## monoclinic Y<sub>2</sub>TiRh<sub>2</sub> (space group C2/c)
ML-r²SCAN results
ρλ: 21.8 ×10⁻¹⁶ Ω m²

## GaCu3 (space group Pm-3m)
ML-r²SCAN results
ρλ: 7.0 ×10⁻¹⁶ Ω m²

## orthorhombic Mg<sub>14</sub>PdCu (space group Amm2)
ML-r²SCAN results
ρλ: 14.4 ×10⁻¹⁶ Ω m²

## hexagonal BaRu<sub>3</sub> (space group P6<sub>3</sub>/mmc)
ML-r²SCAN results
ρλ: 14.1 ×10⁻¹⁶ Ω m²